Machine-learning estimates, not calculations

| compound | space group | system | theory | remark | result |
|---|---|---|---|---|---|
| monoclinic HfO2 | - | nearest-neighbor pair of Si at an O site and a Si_Hf substitution | estimated HSE06 | shallow levels aren't counted | transition level above valence band (+4/+2) 2.65 eV |
| wurtzite GaN | - | nearest-neighbour pair of F at an interstitial site and Y occupying one Ga site | surrogate HSE06 | shallow levels aren't counted | (0/-1) level measured from the valence band maximum 0.63 eV |
| α-quartz SiO2 | P3221 | complex of Be substituting for Si and Hf in place of one Si atom | estimated HSE06 | shallow levels aren't counted | transition level above valence band (-1/-2) 3.35 eV |